A fitted model's guesses for possibly hypothetical materials

Na2Si2O5 (C2/m), (001) surface
functional: ML-r²SCAN+rVV10
IP: 5.41 eV